Estimated by a model fitted to DFT

1. tantalum(110) on K-terminated potassium magnesium fluoride (001) (cubic perovskite structure): estimated r2SCAN+rVV10 (remark: this method failed a lab check: a work of adhesion's change between two substrates) work of separation 0.4 J/m2